Surrogate-model predictions

At the surrogate r2SCAN+rVV10 level, Nb2Se3 (10-1) deposited on SiO2 (001) [P4_12_12] (remark: this method failed a lab check: work of separation) shows an interfacial work of separation of 1.3 J/m2. According to surrogate r2SCAN+rVV10, Rh (100) deposited on Cr3C (011) has an interfacial work of separation of 5.5 J/m2. According to surrogate r2SCAN+rVV10, SrSnO3 (001) deposited on WSe2 (0001) has an interfacial work of separation of 0.4 J/m2. According to surrogate r2SCAN+rVV10, the Nb (110)–MoB (112) interface (remark: this method has passed no lab check, and failed one on pairs that react) has an interfacial work of separation of 4.8 J/m2. At the surrogate r2SCAN+rVV10 level, YMg (111) deposited on NdMg2 (111) shows an interfacial work of separation of 1.9 J/m2. At the surrogate r2SCAN+rVV10 level, Mo2C (101) deposited on MoO3 (100) (remark: this method failed a lab check: work of separation) shows an interfacial work of separation of 2.5 J/m2. According to surrogate r2SCAN+rVV10, CoSn (10-10) deposited on GaGeTe (0001) (remark: this method failed a lab check: work of separation) has an interfacial work of separation of 0.7 J/m2. At the surrogate r2SCAN+rVV10 level, HoRh (110) deposited on ScTaO4 (010) (remark: this method failed a lab check: work of separation) shows an interfacial work of separation of 1.7 J/m2.